Surrogate-model predictions

{"compound": "ZrSiO4 (zirconium silicate)", "space_group": "I4_1/amd, No. 141", "system": "missing O atom adjacent to Ti at the Zr position (v_O–Ti_Zr)", "method": "estimated HSE06", "binding energy (positive if bound) for Ti_Zr[0] + v_O[+2] → (Ti_Zr-v_O)[+2] [eV]": 0.48}